Estimates for ideal, clean interfaces

| compound | theory | remark | result |
|---|---|---|---|
| δ-NbN(100)/Ti₂AlN(0001) interface | ML-r2SCAN+rVV10 | - | work per unit area to separate the interface into two free surfaces 4.1 J m⁻² |
| P6/mmm LaGa2(0001) on R-3m RbTbSe2(0001) | ML-r2SCAN+rVV10 | this method failed a lab check: work of separation | work per unit area to separate the interface into two free surfaces 0.7 J m⁻² |
| Ta(100)/SrNiF₆(112̄0) interface | ML-r2SCAN+rVV10 | this method failed a lab check: work of separation | work per unit area to separate the interface into two free surfaces 5.6 J m⁻² |
| PdGe(111)/Rh(100) interface | ML-r2SCAN+rVV10 | - | work per unit area to separate the interface into two free surfaces 4.1 J m⁻² |
| Pnnm NiSb2(010) on P-31m BaSb2O6(10-11) | ML-r2SCAN+rVV10 | this method failed a lab check: work of separation | work per unit area to separate the interface into two free surfaces 0.7 J m⁻² |
| LaMg₃(100)/ZrSiS(001) interface | ML-r2SCAN+rVV10 | - | work per unit area to separate the interface into two free surfaces 1.3 J m⁻² |
| Pd₄S(001)/In(001) interface | ML-r2SCAN+rVV10 | - | work per unit area to separate the interface into two free surfaces 3.2 J m⁻² |
| CuZn(110)/YVO₄(110) interface | ML-r2SCAN+rVV10 | this method failed a lab check: a work of adhesion's change between two substrates | reversible work per unit area to separate the interface into two free surfaces 0.6 J m⁻² |
| Mo₂B(001)/KCl(100) interface | ML-r2SCAN+rVV10 | this method failed a lab check: work of separation | work per unit area to separate the interface into two free surfaces 0.5 J m⁻² |
| P4/mmm NbIr(101) on P42/mnm MgH2(110) | ML-r2SCAN+rVV10 | this method failed a lab check: work of separation | work per unit area to separate the interface into two free surfaces 2.3 J m⁻² |
| RuAl(110)/SnO₂(100) interface | ML-r2SCAN+rVV10 | this method failed a lab check: a work of adhesion's change between two substrates | reversible work per unit area to separate the interface into two free surfaces 2.9 J m⁻² |
| Tl(0001)/TlBr(100) interface | ML-r2SCAN+rVV10 | this method failed a lab check: work of separation | work per unit area to separate the interface into two free surfaces 0.3 J m⁻² |
| P63/mmc AuSn(0001) on I4/m Zr5Te4(100) | ML-r2SCAN+rVV10 | - | work per unit area to separate the interface into two free surfaces 1.3 J m⁻² |
| LaSn₃(110)/ZnSe(110) interface | ML-r2SCAN+rVV10 | this method failed a lab check: work of separation | work per unit area to separate the interface into two free surfaces 0.8 J m⁻² |
| Lu(0001)/SnTe(111) interface | ML-r2SCAN+rVV10 | this method failed a lab check: work of separation | work per unit area to separate the interface into two free surfaces 2.2 J m⁻² |
| HgIn(011̄2)/YSi(001) interface | ML-r2SCAN+rVV10 | - | work per unit area to separate the interface into two free surfaces 1.5 J m⁻² |
| Os(0001)/AuSn₄(110) interface | ML-r2SCAN+rVV10 | - | work per unit area to separate the interface into two free surfaces 2.5 J m⁻² |
| Co₂Si(001)/Cu₆Sn₅(100) interface | ML-r2SCAN+rVV10 | - | work per unit area to separate the interface into two free surfaces 2.8 J m⁻² |
| Fm-3m NbN(100) on I41/amd YSi2(103) | ML-r2SCAN+rVV10 | - | work per unit area to separate the interface into two free surfaces 1.3 J m⁻² |
| YSi(111)/Cu(100) interface | ML-r2SCAN+rVV10 | - | work per unit area to separate the interface into two free surfaces 2.4 J m⁻² |
| PaN(111)/MgMoN₂(0001) interface | ML-r2SCAN+rVV10 | this method failed a lab check: work of separation | work per unit area to separate the interface into two free surfaces 2.1 J m⁻² |
| Ca(100)/Nb₃Sn(111) interface | ML-r2SCAN+rVV10 | - | work per unit area to separate the interface into two free surfaces 2 J m⁻² |
| Pd₄Se(100)/CuBSe₂(101) interface | ML-r2SCAN+rVV10 | this method failed a lab check: work of separation | work per unit area to separate the interface into two free surfaces 2.1 J m⁻² |
| MnSb(101̄0)/Ti₃AlN(110) interface | ML-r2SCAN+rVV10 | - | work per unit area to separate the interface into two free surfaces 3 J m⁻² |
| Pd₂B(101)/MoC(112̄0) interface | ML-r2SCAN+rVV10 | - | work per unit area to separate the interface into two free surfaces 4.1 J m⁻² |
| Bi₂O₂Se(103)/Au₂O₃(110) interface | ML-r2SCAN+rVV10 | - | work per unit area to separate the interface into two free surfaces 2.2 J m⁻² |
| Fm-3m LaMg3(110) on Fm-3m Cu(110) | ML-r2SCAN+rVV10 | - | work per unit area to separate the interface into two free surfaces 2.5 J m⁻² |
| PdSb₂(100)/RbLaSe₂(101̄4) interface | ML-r2SCAN+rVV10 | this method failed a lab check: work of separation | work per unit area to separate the interface into two free surfaces 0.5 J m⁻² |
| LaTaO₄(001)/MnTiO₃(011̄2) interface | ML-r2SCAN+rVV10 | - | work per unit area to separate the interface into two free surfaces 1.4 J m⁻² |
| LaSb(100)/TiSi₂(010) [Cmcm] interface | ML-r2SCAN+rVV10 | - | work per unit area to separate the interface into two free surfaces 1.7 J m⁻² |
| CsCl(100)/Ba₂ZrO₄(001) interface | ML-r2SCAN+rVV10 | - | work per unit area to separate the interface into two free surfaces 0.4 J m⁻² |
| ScSi(010)/PtSn(101̄1) interface | ML-r2SCAN+rVV10 | - | work per unit area to separate the interface into two free surfaces 2.9 J m⁻² |